Surrogate-model predictions for possibly hypothetical materials

monoclinic Ta-Ag-Mo-Pt compound Ta₂Ag₃MoPt₆ [P2₁/c] / ML-r2SCAN / rms electron group velocity at EF 4.63 ×10⁵ m/s